These calculated values have been blurred a little, so none is exact

approximate HSE06 run on HfZrO4 (Pc), pair made of a silicon dopant on a hafnium site and a magnesium dopant on a hafnium site, long-range-ordered alloy (remark: the host may rearrange around Mg_Hf–Si_Hf(+1); a lower state of Mg_Hf–Si_Hf(+1) may be missing; the host may rearrange around Mg_Hf–Si_Hf(0)) finished: transition level ε(+1/0) measured from the VBM = 0.47 eV
approximate HSE06 run on monoclinic ZrO2 (P21/c), Ga on Zr's site next to Ti on Zr's site finished: acceptor ionization energy (0/-1) = 1.23 eV